According to ML-r2SCAN+rVV10 with HSE06 band edges, R-3m RbLaS2(0001) on P63/mmc WSe2(0001) has an E$_v$(film) - E$_v$(substrate) of 0.78 eV.